Neither calculated nor measured, every value below is a machine-learned model's estimate of what the named method would find. Some random noise has been added.

In the case of C at an interstitial site at the buried interface of Lu (hcp)-covered Si(111) (remark: an idealized interface), the best-site segregation energy from ML-predicted r2SCAN meta-GGA is about -3.43 eV.
The ML-predicted r2SCAN meta-GGA result for the interface segregation energy (lowest-energy interface site minus semiconductor bulk site) of the Mo interstitial at the buried interface of a-Dy₂O₃-covered SiGe(001) (remark: an idealized interface; a learned potential made the glass) is -0.9 eV.
The ML-predicted r2SCAN meta-GGA data give the segregation energy (final minus initial energy as the dopant leaves the semiconductor interior for the best interface site) for an interface between Ag₃Sn and Si(001) containing the Cu_i defect (remark: an idealized interface) as -1.1 eV.
For the segregation energy (final minus initial energy as the dopant leaves the semiconductor interior for the best interface site) of an extra O atom between lattice sites in the interfacial region of a-Sc₀.₉Al₀.₁O₁.₅/Si(001) (remark: an idealized interface; a learned potential made the glass), ML-predicted r2SCAN meta-GGA yields -1.1 eV.
The value we adopt for the ML-predicted r2SCAN meta-GGA best-site segregation energy (interface minus semiconductor interior) of an interstitial Fe atom at the boundary between Si(001) and a film of a-SiO₁.₂₂N₀.₅₂ (remark: an idealized interface; a learned potential made the glass) is about -0.3 eV.
Estimated dopant segregation energy for an interstitial Cl atom at the MoSi₂/Ge(111) interface (remark: an idealized interface) (ML-predicted r2SCAN meta-GGA): -1.6 eV.
The best-site segregation energy that ML-predicted r2SCAN meta-GGA assigns to As on the Si sublattice placed at the La-on-SiGe(001) interface (remark: an idealized interface) is -0.9 eV.
As for Be on a host lattice site at the plane of contact between ZrGe and SiGe(110) (remark: an idealized interface), the interface segregation energy (lowest-energy interface site minus semiconductor bulk site) with ML-predicted r2SCAN meta-GGA comes out at about -1.82 eV.
The ML-predicted r2SCAN meta-GGA prediction for the interfacial segregation energy of one Li atom in an interstitial position at the buried interface of Mo₃P-covered Si(111) (remark: an idealized interface) is -0.9 eV.
Property: segregation energy (dopant energy at the best interface site minus that inside the semiconductor); system: the Hf interstitial at the boundary between Si(001) and a film of NbIr (remark: an idealized interface); ML-predicted r2SCAN meta-GGA value: -3.4 eV.
For a single Ag interstitial at the buried interface of Hf₅Ge₃-covered SiGe(001) (remark: an idealized interface), ML-predicted r2SCAN meta-GGA gives the segregation energy (best interface site versus semiconductor bulk, negative values favour pile-up) as about -2.4 eV.
Turning to an interstitial Sc atom placed at the V₃Ge (relaxed from COD 1538974)-on-Si(111) interface (remark: an idealized interface), the ML-predicted r2SCAN meta-GGA best-site segregation energy amounts to -2.5 eV.
ML-predicted r2SCAN meta-GGA interfacial segregation energy for an extra Ni atom between lattice sites at an interface site in the Ga/Si(001) stack (remark: an idealized interface): about -1.7 eV.
For C substituting for Si at an interface site in the Mo₃Ge/Si(111) stack (remark: an idealized interface), the bulk-to-interface segregation energy expected from ML-predicted r2SCAN meta-GGA is about -0.5 eV.
Based on ML-predicted r2SCAN meta-GGA, the segregation energy (dopant energy at the best interface site minus that inside the semiconductor) for substitutional Si at an interface site in the Cr₃Ge (A15)/Ge(111) stack (remark: an idealized interface) is estimated at -0.6 eV.
We consider the Cr interstitial sitting between the TiC (rock salt) film and the Si(111) surface (remark: an idealized interface), for which the ML-predicted r2SCAN meta-GGA segregation energy (best interface site versus semiconductor bulk, negative values favour pile-up) is -2.5 eV.
The value we adopt for the ML-predicted r2SCAN meta-GGA bulk-to-interface transfer energy (dopant energy at the best interface site minus that in the semiconductor) of the TiSi/Ge(110) interface with an interstitial H atom (remark: an idealized interface) is -1.91 eV.
System: interstitial N at the Ca (fcc)/SiGe(001) interface (remark: an idealized interface); functional: ML-predicted r2SCAN meta-GGA; dopant segregation energy (positive if the dopant prefers the semiconductor interior to every interface site): -3.50 eV.
